ML estimates for known or invented materials (not first-principles results):

[ML-DFT-r2SCAN] SrAu4Ge3 (space group P4/mmm): absorption cross section per unit volume of a small sphere in water from 400 to 700 nm = 16 μm²/μm³
[ML-DFT-r2SCAN] ZrTl2Sb5Pt6Rh (space group Pmma): absorption cross section per unit volume of a small sphere in water from 400 to 700 nm = 16 μm²/μm³
[ML-r2SCAN+U] La4Ni3O10 (space group Immm): absorption cross section per unit volume of a small sphere in water from 400 to 700 nm = 8.2 μm²/μm³
[ML-DFT-r2SCAN] Mn2C (space group Pnnm): absorption cross section per unit volume of a small sphere in water from 400 to 700 nm = 15 μm²/μm³
[ML-DFT-r2SCAN] ScRu2As3 (space group Cmcm): absorption cross section per unit volume of a small sphere in water from 400 to 700 nm = 12 μm²/μm³
[ML-r2SCAN+rVV10] Th4Bi2AsP (space group P2/m): absorption cross section per unit volume of a small sphere in water from 400 to 700 nm = 11 μm²/μm³
[ML-DFT-r2SCAN] Ca2RhIrGe2 (space group Ibam): absorption cross section per unit volume of a small sphere in water from 400 to 700 nm = 19 μm²/μm³
[ML-DFT-r2SCAN] MoOsIn6 (space group P4/mmm): absorption cross section per unit volume of a small sphere in water from 400 to 700 nm = 8.4 μm²/μm³
[ML-DFT-r2SCAN] CaAuSn (space group P63/mmc): absorption cross section per unit volume of a small sphere in water from 400 to 700 nm = 19 μm²/μm³
[ML-DFT-r2SCAN] HfScTcAu (space group P4/mmm): absorption cross section per unit volume of a small sphere in water from 400 to 700 nm = 13 μm²/μm³
[ML-DFT-r2SCAN] BaRu2Cu (space group R3m): absorption cross section per unit volume of a small sphere in water from 400 to 700 nm = 12 μm²/μm³
[ML-DFT-r2SCAN] Rh2TaNb8 (space group C2/m): absorption cross section per unit volume of a small sphere in water from 400 to 700 nm = 11 μm²/μm³
[ML-DFT-r2SCAN] Sr5In6 (space group Pmma): absorption cross section per unit volume of a small sphere in water from 400 to 700 nm = 23 μm²/μm³
[ML-DFT-r2SCAN] Ni2GeGa (space group P2_1/c): absorption cross section per unit volume of a small sphere in water from 400 to 700 nm = 16 μm²/μm³
[ML-DFT-r2SCAN] LiTa6Ge4 (space group R-3m): absorption cross section per unit volume of a small sphere in water from 400 to 700 nm = 13 μm²/μm³
[ML-DFT-r2SCAN] Y3Pa4 (space group Immm): absorption cross section per unit volume of a small sphere in water from 400 to 700 nm = 13 μm²/μm³